{"formula": "Tl (0001)/Sn-terminated Zr2SnC (0001) (211 MAX structure)", "xc": "ML-r2SCAN+rVV10", "remark": "this method failed a lab check", "work of separation [J/m²]": 1.29}
{"formula": "Re (0001)–1L ZrS3 interface", "xc": "ML-r2SCAN+rVV10", "unrelaxed work of separation [J/m²]": 3.40}
{"formula": "La8TiBiWO18", "sg": "P2/m", "xc": "ML-r2SCAN+rVV10", "bulk modulus [GPa]": 130}
{"formula": "Cr3Cu6P12Os4PbO51", "sg": "R3", "xc": "ML-r2SCAN+U", "plasma frequency [eV]": 0.28}
{"formula": "ZnAl2S4", "sg": "Cm", "case": "300 K", "xc": "ML-r2SCAN+rVV10", "isotopically pure lattice thermal conductivity [W/(m K)]": 10.4}
{"formula": "BiAg(SeO4)2", "sg": "C2/m", "xc": "ML-HSE06", "electronic permittivity": 3.38}
{"formula": "Sr2ZnS3", "sg": "Pnma", "xc": "ML-r²SCAN", "shear modulus [GPa]": 30.8}
{"formula": "Fr3Li2Br5", "sg": "I4/mmm", "xc": "ML-r²SCAN", "hole mass [m_e]": 2.75}
{"formula": "Sc2Mn21Al7SbN29", "sg": "Pm-3m", "xc": "ML-r²SCAN", "phonon-limited resistivity at 300 K [μΩ cm]": 58}
{"formula": "ZnScGaO4", "sg": "Cmcm", "case": "V(Zn)", "xc": "ML-DD-RSH-CAM", "remark": "further charges may be stable", "transition level above valence band (+1/0) [eV]": 1.52}
{"formula": "TiS2", "sg": "I41/amd", "xc": "ML-r²SCAN", "mean linear thermal expansion at 300 K [ppm/K]": 13.7}
{"formula": "Mg9V7O16", "sg": "C2/m", "case": "(20-3) surface", "xc": "ML-r2SCAN+U", "surface energy [J/m2]": 1.31}
{"formula": "NbC (100)–1L PtTe2 interface", "xc": "ML-r2SCAN+rVV10", "unrelaxed work of separation [J/m²]": 0.88}
{"formula": "Ir", "sg": "Fm-3m", "case": "Fe as a dilute alloying solute", "xc": "ML-r²SCAN", "heat of solution from its element [eV]": -0.38}
{"formula": "Si5Te77Se18 glass (at.%)", "xc": "ML-r2SCAN+rVV10", "remark": "a learned potential made the glass", "density [g/cm³]": 5.34}
{"formula": "LiCd2GaSe4", "sg": "I-42m", "case": "(110) surface", "xc": "ML-r2SCAN+rVV10", "ionization energy [eV]": 6.16}
{"formula": "amorphous Hf31Sr26Te26La17 oxide", "xc": "ML-r2SCAN+rVV10", "remark": "a learned potential made the glass", "formation energy [eV/atom]": -2.91}
{"formula": "amorphous Y68Si32 oxynitride with 38% N", "xc": "ML-r²SCAN", "remark": "a learned potential made the glass", "formation energy [eV/atom]": -2.72}
{"formula": "MnZn3", "sg": "Pm-3m", "xc": "ML-revTPSS", "formation energy [eV/atom]": -0.01}
{"formula": "Pb3S4", "sg": "P42/mbc", "xc": "ML-DD-r2SCANH with spin-orbit coupling", "estimated band gap [eV]": 1.16}
{"formula": "AgZnAlTe3", "sg": "Cm", "case": "Al(Zn)", "xc": "ML-r2SCAN+rVV10 with HSE06 band edges", "remark": "further charges may be stable", "transition level above valence band (+1/0) [eV]": 1.46}
{"formula": "Ge10Si34As18Te20Se18 glass (at.%)", "xc": "ML-r2SCAN+D3", "remark": "a learned potential made the glass", "formation energy [eV/atom]": -0.05}
{"formula": "ZnInPO", "sg": "R3m", "xc": "ML-r²SCAN", "mean lattice thermal conductivity with one isotope of each element at 300 K by the Boltzmann equation in r2SCAN [W/(m K)]": 8.3}
{"formula": "LuSc3Mo4O16F4", "sg": "P-1", "xc": "ML-HSE06", "electronic permittivity": 3.39}